Learned estimates of DFT results for possibly hypothetical materials (not first-principles results).

| formula | symmetry | system | functional | result |
|---|---|---|---|---|
| LiBeSnPN4 | No. 82 | H interstitial | ML-r2SCAN, against HSE06's band edges | depth of the deepest CTL from the closest band edge 0.67 eV |
| Ag2Pd3GaGe4 | No. 115 | - | ML-r2SCAN | Im ε_inter at ħω = 1 eV 41.2 |